# Surrogate-model predictions for known or invented materials (not simulated directly)

[ML-HSE06+SOC] Si–In₀.₅₆₂₅Al₀.₄₃₇₅As₀.₃₇₅P₀.₆₂₅ heterointerface, (001) orientation, at the in-plane lattice constant of Ge (remark: this method failed a lab check): hole barrier from Si into In₀.₅₆₂₅Al₀.₄₃₇₅As₀.₃₇₅P₀.₆₂₅ = 0.28 eV
[ML-HSE06+SOC] Si0.71875Ge0.15625Sn0.125/Ge0.9375Sn0.0625 on Si0.5Ge0.5(110) (remark: this method failed a lab check): hole barrier from Si₀.₇₁₈₇₅Ge₀.₁₅₆₂₅Sn₀.₁₂₅ into Ge₀.₉₃₇₅Sn₀.₀₆₂₅ = -0.56 eV
[ML-HSE06+SOC] In0.8125Ga0.1875As/In0.25Ga0.75Sb on In0.375Al0.625As(001) (remark: this method failed a lab check): hole barrier from In₀.₈₁₂₅Ga₀.₁₈₇₅As into In₀.₂₅Ga₀.₇₅Sb = -0.89 eV
[ML-HSE06+SOC] In0.6875Al0.3125As/In0.875Ga0.125As on GaSb(001) (remark: this method failed a lab check): hole barrier from In₀.₆₈₇₅Al₀.₃₁₂₅As into In₀.₈₇₅Ga₀.₁₂₅As = -0.09 eV
[ML-HSE06+SOC] Si–AlAsSb (Sb fraction 0.0625) heterointerface, (110) orientation, at the in-plane lattice constant of Si (remark: this method failed a lab check): hole barrier from Si into AlAs₀.₉₃₇₅Sb₀.₀₆₂₅ = -0.13 eV
[ML-HSE06+SOC] InAlAs (In fraction 0.375)–InSb heterointerface, (001) orientation, at the in-plane lattice constant of GaAs (remark: this method failed a lab check): hole barrier from In₀.₃₇₅Al₀.₆₂₅As into InSb = -1.60 eV
[ML-HSE06+SOC] SiSn (Sn fraction 0.0625)–SiGe (Ge fraction 0.34375) heterointerface, (001) orientation, at the in-plane lattice constant of Si₀.₃₁₂₅Ge₀.₆₈₇₅ (remark: this method failed a lab check): hole barrier from Si₀.₉₃₇₅Sn₀.₀₆₂₅ into Si₀.₆₅₆₂₅Ge₀.₃₄₃₇₅ = -0.09 eV
[ML-HSE06+SOC] In0.3125Al0.625Ga0.0625As/Al0.5Ga0.5As0.6875P0.3125 on GaP(001) (remark: this method failed a lab check): hole barrier from In₀.₃₁₂₅Al₀.₆₂₅Ga₀.₀₆₂₅As into Al₀.₅Ga₀.₅As₀.₆₈₇₅P₀.₃₁₂₅ = 0.27 eV
[ML-HSE06+SOC] SiGe (Ge fraction 0.28125)–SiGe (Ge fraction 0.25) heterointerface, (001) orientation, at the in-plane lattice constant of Si₀.₁₅₆₂₅Ge₀.₈₄₃₇₅ (remark: this method failed a lab check): hole barrier from Si₀.₇₁₈₇₅Ge₀.₂₈₁₂₅ into Si₀.₇₅Ge₀.₂₅ = 0.02 eV
[ML-HSE06+SOC] Ge–Al₀.₅Ga₀.₅As₀.₇₅P₀.₂₅ heterointerface, (001) orientation, at the in-plane lattice constant of AlAs₀.₇₅P₀.₂₅ (remark: this method failed a lab check): hole barrier from Ge into Al₀.₅Ga₀.₅As₀.₇₅P₀.₂₅ = 1.05 eV
[ML-HSE06+SOC] CdTe/In0.4375Al0.5625As0.125Sb0.875 on In0.3125Ga0.6875Sb(001) (remark: this method failed a lab check): hole barrier from CdTe into In₀.₄₃₇₅Al₀.₅₆₂₅As₀.₁₂₅Sb₀.₈₇₅ = -0.34 eV
[ML-HSE06+SOC] GaAs–In₀.₄₃₇₅Ga₀.₅₆₂₅As₀.₉₃₇₅P₀.₀₆₂₅ heterointerface, (001) orientation, at the in-plane lattice constant of AlAs (remark: this method failed a lab check): hole barrier from GaAs into In₀.₄₃₇₅Ga₀.₅₆₂₅As₀.₉₃₇₅P₀.₀₆₂₅ = -0.12 eV
[ML-HSE06+SOC] InAlP (In fraction 0.625)–Ge heterointerface, (110) orientation, at the in-plane lattice constant of GaAs (remark: this method failed a lab check): hole barrier from In₀.₆₂₅Al₀.₃₇₅P into Ge = -1.14 eV
[ML-HSE06+SOC] InAsSb (Sb fraction 0.1875)–In₀.₆₂₅Ga₀.₃₇₅As₀.₄₃₇₅P₀.₅₆₂₅ heterointerface, (001) orientation, at the in-plane lattice constant of GaSb (remark: this method failed a lab check): hole barrier from InAs₀.₈₁₂₅Sb₀.₁₈₇₅ into In₀.₆₂₅Ga₀.₃₇₅As₀.₄₃₇₅P₀.₅₆₂₅ = 0.18 eV
[ML-HSE06+SOC] AlGaAs (Al fraction 0.75)–InAlP (In fraction 0.375) heterointerface, (001) orientation, at the in-plane lattice constant of GaAs₀.₉₃₇₅P₀.₀₆₂₅ (remark: this method failed a lab check): hole barrier from Al₀.₇₅Ga₀.₂₅As into In₀.₃₇₅Al₀.₆₂₅P = 0.42 eV
[ML-HSE06+SOC] In₀.₇₅Ga₀.₂₅As₀.₈₁₂₅P₀.₁₈₇₅–InAlAs (In fraction 0.625) heterointerface, (001) orientation, at the in-plane lattice constant of In₀.₈₇₅Al₀.₁₂₅As (remark: this method failed a lab check): hole barrier from In₀.₇₅Ga₀.₂₅As₀.₈₁₂₅P₀.₁₈₇₅ into In₀.₆₂₅Al₀.₃₇₅As = 0.12 eV
[ML-HSE06+SOC] SiGe (Ge fraction 0.5)–AlPSb (Sb fraction 0.375) heterointerface, (001) orientation, at the in-plane lattice constant of Si₀.₄₀₆₂₅Ge₀.₅₉₃₇₅ (remark: this method failed a lab check): hole barrier from Si₀.₅Ge₀.₅ into AlP₀.₆₂₅Sb₀.₃₇₅ = 0.16 eV
[ML-HSE06+SOC] InAs0.4375P0.5625/AlAs0.5P0.5 on In0.75Al0.25As(001) (remark: this method failed a lab check): hole barrier from InAs₀.₄₃₇₅P₀.₅₆₂₅ into AlAs₀.₅P₀.₅ = 0.15 eV
[ML-HSE06+SOC] GaAs/Hg0.125Cd0.3125Mg0.5625S on GaAs(001) (remark: this method failed a lab check): hole barrier from GaAs into Hg₀.₁₂₅Cd₀.₃₁₂₅Mg₀.₅₆₂₅S = 1.76 eV
[ML-HSE06+SOC] In₀.₀₆₂₅Al₀.₁₈₇₅Ga₀.₇₅As₀.₁₈₇₅Sb₀.₈₁₂₅–InGaAs (In fraction 0.5) heterointerface, (001) orientation, at the in-plane lattice constant of InAs (remark: this method failed a lab check): hole barrier from In₀.₀₆₂₅Al₀.₁₈₇₅Ga₀.₇₅As₀.₁₈₇₅Sb₀.₈₁₂₅ into In₀.₅Ga₀.₅As = 0.29 eV
[ML-HSE06+SOC] GaN–CdO heterointerface, (0001) orientation, at the in-plane lattice constant of Al₀.₁₈₇₅Ga₀.₈₁₂₅N (remark: this method failed a lab check): hole barrier from GaN into CdO = -0.44 eV
[ML-HSE06+SOC] InAs/InAs0.0625P0.6875Sb0.25 on InAs0.8125Sb0.1875(001) (remark: this method failed a lab check): hole barrier from InAs into InAs₀.₀₆₂₅P₀.₆₈₇₅Sb₀.₂₅ = -0.07 eV
[ML-HSE06+SOC] InGaSb (In fraction 0.125)–In₀.₅Al₀.₅As₀.₆₈₇₅Sb₀.₃₁₂₅ heterointerface, (001) orientation, at the in-plane lattice constant of GaSb (remark: this method failed a lab check): hole barrier from In₀.₁₂₅Ga₀.₈₇₅Sb into In₀.₅Al₀.₅As₀.₆₈₇₅Sb₀.₃₁₂₅ = 0.57 eV
[ML-HSE06+SOC] InP–AlAs heterointerface, (110) orientation, at the in-plane lattice constant of GaAs (remark: this method failed a lab check): hole barrier from InP into AlAs = 0.32 eV